Calculated results with some random noise added

[approximate HSE06] monoclinic HfO2, interstitial F atom directly beside C on the O sublattice (remark: C_O–F_i(+5) can rearrange into a lower defect; C_O–F_i(+5) may not be converged; C_O–F_i can rearrange into a lower defect; the host may rearrange around C_O(+6); C_O(+6) may not be converged; F_i can rearrange into a lower defect): complex binding energy for total charge +5 = 1.61 eV
[approximate HSE06] diamond cubic Si [Fd-3m], N substituting for Si next to a C_i interstitial: transition level above valence band (+1/0) = 0.19 eV
[approximate HSE06] 3C-SiC [F-43m], N_C substitutional defect next to substitutional O on the C site: fixed-charge binding energy for N_C(+1) + O_C(0) → N_C–O_C(+1) = -0.59 eV
[approximate HSE06] Hf0.5Zr0.5O2 in hafnia's polar orthorhombic form, with Hf and Zr in alternate (001) planes, N occupying one O site in the first coordination shell of a single Ta atom replacing Hf: binding energy (positive if they attract) (N_O(-1) + Ta_Hf(0) → N_O–Ta_Hf(-1)) = 0.08 eV
[approximate HSE06] zinc-blende AlAs, substitutional Be on the Al site with a single Al vacancy as its nearest neighbour (remark: the host may rearrange around Be_Al–v_Al(0); Be_Al–v_Al can rearrange into a lower defect; v_Al can rearrange into a lower defect): binding energy in the neutral charge state = 1.33 eV
[approximate HSE06] monoclinic ZrO2 [P21/c], Si_Zr substitution paired with an oxygen atom at an interstitial site: transition level above valence band (0/-2) = 1.96 eV
[approximate HSE06] wurtzite ZnO, Cl substituting for O immediately neighbouring In occupying one Zn site: binding energy (Fermi level at the valence band's top) = -0.61 eV
[approximate HSE06] Si2N2O [Cmc21], V_O vacancy: 0/-1 level, VBM-referenced = 5.79 eV
[approximate HSE06] InGaZnO4 [P2/m], lithium in place of one zinc atom paired with silicon at a gallium site, an ordered alloy: charge-neutral pair binding energy = 3.05 eV
[approximate HSE06] hafnon, HfSiO4, N_O-Y_Hf complex: association energy for N_O(-1) + Y_Hf(-1) → N_O–Y_Hf(-2) = -0.48 eV
[approximate HSE06] zinc-blende GaAs [F-43m], In at a site normally held by Ga in the first coordination shell of the V_Ga defect (remark: In_Ga–v_Ga can rearrange into a lower defect): 0/-1 ionization level above the VBM = 0.69 eV
[approximate HSE06] anatase (TiO2), 1NN complex of Nb on the Ti sublattice with the Mg-on-Ti substitution (remark: the host may rearrange around Mg_Ti–Nb_Ti(+2); the host may rearrange around Mg_Ti–Nb_Ti(+1)): ε(+2/+1) measured down from the conduction band edge = 2.24 eV
[approximate HSE06] wurtzite AlN, vacancy left by a missing Al atom as a nearest neighbour of one Hf atom in place of a host Al atom (remark: v_Al can rearrange into a lower defect): fixed-charge binding energy for Hf_Al(+1) + v_Al(+1) → Hf_Al–v_Al(+2) = -0.39 eV
[approximate HSE06] rhombohedral LaAlO3, O vacancy in the first coordination shell of the H_i defect (remark: the atom fills the vacancy): ε(+3/+1) − E_V = 1.33 eV
[approximate HSE06] quartz-type GeO2, mobile interstitial Ca with charge +2: migration barrier (along [0 0 1]) = 0.41 eV
[approximate HSE06] bixbyite Y2O3, N on O's site next to N on O's site: charge-conserving binding energy for N_O(+1) + N_O(+2) → N_O–N_O(+3) = 4.39 eV
[approximate HSE06] α-Al2O3, first-neighbour pair formed by Ti on the Al sublattice and Si at a site normally held by Al: E(0/-1) − E_VBM = 7.18 eV
[approximate HSE06] β-Ga2O3, extra, interstitial Li atom beside a S atom occupying an O site: ε(+3/+1) above the valence band maximum = 1.38 eV
[approximate r2SCAN] SiO2 [P3221], migration of interstitial As, α-quartz, charge +1, unpaired electrons: 2 (remark: The lowest form's or the saddle's largest moves, in the smaller cell and then in HSE06, add up to over 0.8 Å, so HSE06's value is less sure): migration barrier (along [0 0 1]) = 0.46 eV